# Values estimated by a neural network for real and hypothetical materials

With ML-r2SCAN and r2SCAN+rVV10, we obtain for PtSb2Se4 [Pbam] an electronic permittivity of 13.1.
Calculations on PbTiSnO6 [P-1] with ML-r2SCAN+rVV10 yield a bulk modulus of 173 GPa.
Calculations on Fe3Rh4Zn(10-11) surface [R-3m] with ML-r2SCAN yield a work function of 4.31 eV.
With ML-r2SCAN, we obtain for Na2Zr5BiO6 [R3m] an estimated band gap of 0.00 eV.
Calculations on non-crystalline C0.68H0.18In0.11N0.03 (mass density 2.643 g cm⁻³) with ML-r2SCAN+rVV10 (remark: a learned potential made the glass) yield a Young's modulus of 303 GPa.
Calculations on amorphous SiO2 with a NiIr overlayer with ML-r2SCAN (remark: a learned potential made the glass) yield a unrelaxed work of separation of 0.69 J/m².
With ML-r2SCAN+rVV10 with HSE06 band edges, we obtain for 1L-SnO in contact with Ga(010) (remark: this method failed a lab check) an electron barrier of 1.64 eV.
With ML-r2SCAN, we obtain for Mn3NiGe2(010) surface [Ibam] an adsorption energy of O by r2SCAN of 0.09 eV.